Estimates for ideal, clean interfaces

Crystal  Method  Remark  Ideal work of separation [J/m^2]
Bi$_2$GeO$_5$ (110) [Cmc2$_1$] covered by Zr$_5$Si$_3$ (10$\bar{1}$0) [P6$_3$/mcm]  ML-r2SCAN+rVV10  this method failed a lab check: work of separation  3.48
Nb$_4$N$_5$ (100) [I4/m] covered by Ta$_3$AlC$_2$ (0001) [P6$_3$/mmc]  ML-r2SCAN+rVV10  -  3.78